ML-r2SCAN+rVV10 with HSE06 band edges gives the MgF<sub>2</sub> (101) (rutile structure)/Cu<sub>3</sub>Au (111) interface an electron barrier height of 3.47 eV.

ML-r2SCAN+D3 predicts that amorphous Sb20Si16Te64 (remark: a learned potential made the glass) has an estimated band gap (tail states excluded) of 1.17 eV.

an ML model of a dielectric-dependent hybrid with spin–orbit coupling predicts that the β-Al<sub>0.25</sub>In<sub>0.5</sub>Ga<sub>1.25</sub>O<sub>3</sub>/β-Ga<sub>2</sub>O<sub>3</sub> heterojunction on β-Ga<sub>2</sub>O<sub>3</sub>(001) (remark: this method failed a lab check) has a conduction-band edge of β-Ga<sub>2</sub>O<sub>3</sub> above that of β-Al<sub>0.25</sub>In<sub>0.5</sub>Ga<sub>1.25</sub>O<sub>3</sub> of 0.20 eV.

ML-r2SCAN, quasi-harmonic to first order predicts that MgGeN2 [I-42d] has a mean linear thermal expansion coefficient at room temperature from r2SCAN of 3.9 10⁻⁶/K.

ML-r²SCAN predicts that ZrSiGe2O4 [Ama2] has a Drude plasma energy ħΩ_p of 3.07 eV.

ML-r2SCAN+U gives SrLaZnSbO<sub>6</sub> [No. 4] (absolute temperature 300 K) a k<sub>L</sub> (no isotope scattering) of 2.87 W m⁻¹ K⁻¹.

ML-r2SCAN+rVV10 with HSE06 band edges predicts that the cubic CaS (100)/cubic Na<sub>2</sub>S (111) heterointerface has a valence-band edge of CaS above that of Na<sub>2</sub>S of 0.18 eV.

ML-HSE gives the (011) surface plane of LaAlOSe<sub>2</sub> [No. 57] (from the bulk band edges) an ionization energy of 5.57 eV.